Estimated by a model fitted to DFT

zinc-blende gallium(III) phosphide, V_{P}–Cu_{i} by ML-predicted HSE06 (remark: shallow levels aren't counted) => transition level ε(1−/0) measured from the VBM 1.7 eV
silicon carbide (space group F-43m), diffusion of silicon-site niobium via silicon vacancies, 3C, neutral by surrogate HSE06 => migration barrier 5.45 eV